Values estimated by a neural network for possibly hypothetical materials:

With ML-r2SCAN+rVV10, we obtain for CrVO₂(OH)₂ (101̄) (P2₁/c) an IP of 3.82 eV.
Calculations on Na₅MgNb₃O₁₁ (101̄) (C2/m) with ML-r2SCAN meta-GGA yield an IP of 5.64 eV.
With ML-r2SCAN meta-GGA, we obtain for the (001) surface of Zn2Sn3Nb2O13 (P-1) an IP of 7.13 eV.
Calculations on KCa₂YTe₄ (111) (P2/m) with ML-r2SCAN+rVV10 yield an IP of 4.83 eV.
With ML-r2SCAN+rVV10, we obtain for orthorhombic perovskite PrInO₃ (001) (remark: 4f levels left out) an IP of 5.87 eV.
Calculations on LaGe₂N₃Cl₂ (0001) (R32) with ML-r2SCAN meta-GGA yield an IP of 7.13 eV.
Calculations on La₄Ga₆O₁₅ (001) (P2/m) with ML-r2SCAN meta-GGA yield an IP of 6.04 eV.
Calculations on the (110) surface of NaTaWN4 (Pmn21) with ML-r2SCAN+rVV10 yield an IP of 5.48 eV.
Calculations on CaLaTaRe₂Ni₂O₁₄ (100) (Pc) with ML-r2SCAN+U yield an IP of 6.88 eV.
Calculations on Cs₂SrCdAt₆ (101̄0) (P3̄m1) with ML-r2SCAN+rVV10 yield an IP of 5.35 eV.
With ML-r2SCAN meta-GGA, we obtain for the (102) surface of Mg4TeSe2S (I-42m) an IP of 6.16 eV.
Calculations on Mg(OH)₂ (211) (P4/mbm) with ML-r2SCAN+rVV10 yield an IP of 5.61 eV.
With ML-r2SCAN+rVV10, we obtain for InPF₆ (112̄0) (R3̄) an IP of 7.64 eV.
With ML-r2SCAN meta-GGA, we obtain for ordered Rb₀.₅K₀.₅AsO₃ (221̄) (C2/c) an IP of 6.68 eV.
Calculations on the (001) surface of Fe2(BF4)F3 (P-1) with ML-r2SCAN+rVV10 yield an IP of 4.98 eV.
With ML-r2SCAN meta-GGA, we obtain for W₂NCl₉ (100) (P2₁/c) an IP of 7.83 eV.
With ML-r2SCAN meta-GGA, we obtain for Bi₃Se₄H (100) (C2/m) an IP of 5.25 eV.
With ML-r2SCAN meta-GGA, we obtain for Ba₂Mg₂Sb₃ (001) (C2/m) an IP of 3.27 eV.
With ML-r2SCAN+rVV10, we obtain for Ca₄As₂Se (101̄3) (P6₃22) an IP of 3.54 eV.
With ML-r2SCAN meta-GGA, we obtain for the (100) surface of SnGeSi2 (I-42d) an IP of 4.89 eV.
With ML-r2SCAN meta-GGA, we obtain for CuAuCrO₅ (310) (I4/mmm) an IP of 6.63 eV.
With ML-r2SCAN+rVV10, we obtain for Li₂MgBr₄ (110) (Imma) an IP of 7.16 eV.
With ML-r2SCAN+U, we obtain for the (100) surface of Ti2SeSCl12O2 (P42/n) an IP of 7.54 eV.
With ML-r2SCAN meta-GGA, we obtain for the (010) surface of ScHfC2N5 (Cmcm) an IP of 6.35 eV.
Calculations on K₃Sc₃TiS₈ (0001) (R3̄m) with ML-r2SCAN meta-GGA yield an IP of 1.94 eV.
Calculations on PdSi₁₂P₆ (0001) (R3̄) with ML-r2SCAN meta-GGA yield an IP of 4.88 eV.
Calculations on the (130) surface of AuCrSnS3 (Cmcm) with ML-r2SCAN+rVV10 yield an IP of 5.17 eV.
With ML-r2SCAN meta-GGA, we obtain for CaZn₁₅S₁₆ (100) (Pm) an IP of 6.25 eV.
With ML-r2SCAN meta-GGA, we obtain for AlAsO₄ (123) (P4₂/m) an IP of 8.07 eV.
Calculations on La₇BiO₁₂ (112̄) (C2/c) with ML-r2SCAN meta-GGA yield an IP of 4.57 eV.
Calculations on the (10-1) surface of ScBe4C2P (P21/m) with ML-r2SCAN meta-GGA yield an IP of 3.79 eV.
Calculations on the (121) surface of Sr2GaVO6 (I4/m) with ML-r2SCAN meta-GGA yield an IP of 6.20 eV.